Estimated by a model fitted to DFT

[ML-predicted r2SCAN+rVV10] P63/mcm Hf5Si3(10-10) on Fm-3m Xe(110) (remark: this method failed a lab check: work of separation): work of separation (WoS) = 0.2 J m⁻²
[ML-predicted r2SCAN+rVV10] P63/mmc Zn(10-10) on Fm-3m ScB12(111): work of separation (WoS) = 2.4 J m⁻²